largely disordered WMo on Al$_2$O$_3$ by ML-r²SCAN (remark: a learned potential made the glass) -> work of separation with slabs frozen at the interface geometry 2.39 J m⁻²
crystalline Ni3Tc on amorphous Al2O3 with 4.5 O/nm² between them by ML-r²SCAN (remark: a learned potential made the glass) -> work of separation with slabs frozen at the interface geometry 1.94 J m⁻²
crystalline Mo$_3$Ti on HfO$_2$, interfacial oxygen 7 nm⁻² by ML-r²SCAN (remark: a learned potential made the glass) -> work of separation with slabs frozen at the interface geometry 2.94 J m⁻²
Ag$_3$Sr on Al$_2$O$_3$ by ML-r²SCAN (remark: a learned potential made the glass) -> work of separation with slabs frozen at the interface geometry 1.55 J m⁻²
crystalline Sr3Tc on amorphous HfSiO4 by ML-r²SCAN (remark: a learned potential made the glass) -> work of separation with slabs frozen at the interface geometry 2.78 J m⁻²
crystalline Al$_3$Re on SiO$_2$ by ML-r²SCAN (remark: a learned potential made the glass) -> work of separation with slabs frozen at the interface geometry 1.12 J m⁻²
Mn3W on amorphous HfO2 with 4.5 O/nm² between them by ML-r²SCAN (remark: a learned potential made the glass) -> work of separation with slabs frozen at the interface geometry 2.96 J m⁻²
crystalline RuW on ZrO$_2$ by ML-r²SCAN (remark: a learned potential made the glass) -> work of separation with slabs frozen at the interface geometry 2.91 J m⁻²
crystalline IrRu on amorphous ZrO2 by ML-r²SCAN (remark: a learned potential made the glass) -> work of separation with slabs frozen at the interface geometry 1.63 J m⁻²
Hf3Nb on amorphous Al2O3 with 2 O/nm² between them by ML-r²SCAN (remark: a learned potential made the glass) -> work of separation with slabs frozen at the interface geometry 3.41 J m⁻²
Mg$_3$Mo on HfO$_2$ by ML-r²SCAN (remark: a learned potential made the glass) -> work of separation with slabs frozen at the interface geometry 1.92 J m⁻²
Tc3Ni on amorphous HfO2 by ML-r²SCAN (remark: a learned potential made the glass) -> work of separation with slabs frozen at the interface geometry 2.39 J m⁻²
largely disordered LuTi on HfO$_2$, interfacial oxygen 7 nm⁻² by ML-r²SCAN (remark: a learned potential made the glass) -> work of separation with slabs frozen at the interface geometry 3.87 J m⁻²
AlPd on Al$_2$O$_3$, interfacial oxygen 7 nm⁻² by ML-r²SCAN (remark: a learned potential made the glass) -> work of separation with slabs frozen at the interface geometry 3.42 J m⁻²
crystalline ScTaN2 on amorphous HfSiO4 by ML-r²SCAN (remark: a learned potential made the glass) -> work of separation with slabs frozen at the interface geometry 1.28 J m⁻²
crystalline Co on HfO$_2$ by ML-r²SCAN (remark: a learned potential made the glass) -> work of separation with slabs frozen at the interface geometry 1.74 J m⁻²
crystalline Ti3TaC4 on amorphous ZrO2 with 7 O/nm² between them by ML-r²SCAN (remark: a learned potential made the glass) -> work of separation with slabs frozen at the interface geometry 3.17 J m⁻²
largely disordered HfW on amorphous ZrO2 with 7 O/nm² between them by ML-r²SCAN (remark: a learned potential made the glass) -> work of separation with slabs frozen at the interface geometry 3.89 J m⁻²
Al$_3$Cd on Al$_2$O$_3$ by ML-r²SCAN (remark: a learned potential made the glass) -> work of separation with slabs frozen at the interface geometry 1.42 J m⁻²
crystalline Ir$_3$W on HfO$_2$, interfacial oxygen 4.5 nm⁻² by ML-r²SCAN (remark: a learned potential made the glass) -> work of separation with slabs frozen at the interface geometry 2.50 J m⁻²
Tc3Sb on amorphous ZrO2 by ML-r²SCAN (remark: a learned potential made the glass) -> work of separation with slabs frozen at the interface geometry 0.64 J m⁻²
MnTi on SiO$_2$ by ML-r²SCAN (remark: a learned potential made the glass) -> work of separation with slabs frozen at the interface geometry 2.62 J m⁻²
Re3Ru on amorphous ZrO2 by ML-r²SCAN (remark: a learned potential made the glass) -> work of separation with slabs frozen at the interface geometry 2.56 J m⁻²
largely disordered LaMg on HfO$_2$ by ML-r²SCAN (remark: a learned potential made the glass) -> work of separation with slabs frozen at the interface geometry 3.08 J m⁻²